Compound	Space group	Case	Method	Remark	Result
Zn<sub>2</sub>Ta<sub>2</sub>O<sub>7</sub>	R3	at T = 300 K	ML-r2SCAN	-	isotopically pure lattice thermal conductivity 3.13 W/mK
Si<sub>6</sub>H<sub>3</sub>ClN<sub>2</sub>O<sub>5</sub>	P2<sub>1</sub>	-	ML-HSE06	-	predicted bandgap 4.98 eV
(321) CaTiAl<sub>2</sub>Ag<sub>4</sub>S<sub>8</sub> surface	I-43m	-	ML-r2SCAN	-	surface energy per unit area 0.48 J/m2
Ba3Sr9GaSb3N6	Ima2	(110) surface	an ML model of the study of adsorption in HSE06+D4 (starting from r2SCAN+rVV10's structures)	-	S adsorption energy (HSE06+D4) -2.33 eV
zirconium	P6/mmm	dilute Cu impurity	ML-r2SCAN	-	solution energy relative to the elemental solute 0.56 eV
(110) HgCoTe<sub>2</sub> surface	Pmc2<sub>1</sub>	from the bulk band edges	ML-r2SCAN+rVV10	-	ionization energy 5.03 eV
Ba<sub>4</sub>AlGaNi<sub>2</sub>	Pmmm	-	ML-r2SCAN	-	compression modulus 19.1 GPa
(010) C<sub>10</sub>H<sub>8</sub>O<sub>2</sub> surface	P-1	from the bulk band edges	ML-r2SCAN	-	ionization energy 5.32 eV
VS<sub>2</sub>/single-layer h-BN contact	-	-	ML-r2SCAN+rVV10 with HSE06 band edges	this method failed a lab check	n-SBH 3.99 eV
amorphous B<sub>40</sub>Fe<sub>52</sub>Zr<sub>8</sub>	-	-	ML-r2SCAN	a learned potential made the glass; the modulus is about 15% above a fully relaxed glass's	elastic modulus 209 GPa
CuGa<sub>5</sub>	I4/mcm	gallium–copper anti-site defect pair, charge: 0	ML-r2SCAN	-	formation energy of a pair of neighbouring anti-site defects 0.69 eV
CsKF<sub>2</sub>	P4/mmm	-	ML-r2SCAN+rVV10	-	CBM effective mass 0.48 mₑ